Predictions of a model fitted to DFT for known or invented materials

| formula | functional | remark | separation work [J/m²] |
|---|---|---|---|
| monoclinic Pt$_3$Si(110) covered by tetragonal Ti$_2$N(210), fit 3 | ML-r2SCAN+rVV10 | this method failed a lab check | 4.54 |